Estimates, from a fitted model

Columns: ML-estimated band-gap energy [eV]; ML-estimated Debye temperature [K]
CsGeS4Sc | 2.67 220
CsGa0.17Y0.83O2 | 4.62 300
Sm1.2La0.8O3 | 5.02 370
Y2PtO4 | 1.66 390
Na2Sm0.186Eu1.674Sb3O10 | 2.41 410
La2O6RuZn | 0.88 370
Ce2Fe2O5 | 1.86 370
Bi3Cl11Pd3Se2 | 1.58 150
Ca5O6Sr | 6.36 580
Be0.9Zn0.1O | 8.28 1000
Na2.2Li0.8BP2 | 2.37 310
Ga0.95In0.05Sb | 0.66 260
Al0.06Cd0.94O | 2.74 320
Fe3KO6Sr | 2.22 410
Li2MnSi0.06Sn2.94O8 | 2.80 470
Li0.99Ag0.01SbTe2 | 0.21 180